Within ML-r2SCAN, quasi-harmonic to first order, TaCoCuAl (F-43m) is found to have an average linear CTE at 300 K (r2SCAN) of 8.4 ppm/°C.
orthorhombic NiIrSb2 (Pnnm) was studied in ML-r2SCAN, quasi-harmonic to first order, where its average linear CTE at 300 K (r2SCAN) equals 10.3 ppm/°C.
Within ML-r2SCAN meta-GGA, tetragonal BaZn2Si2 (I4/mmm) is found to have a mean linear CTE at 300 K of 15.8 ppm/°C.
Within ML-r2SCAN meta-GGA, triclinic C11H8O3 (P-1) is found to have a mean linear CTE at 300 K of 19.7 ppm/°C.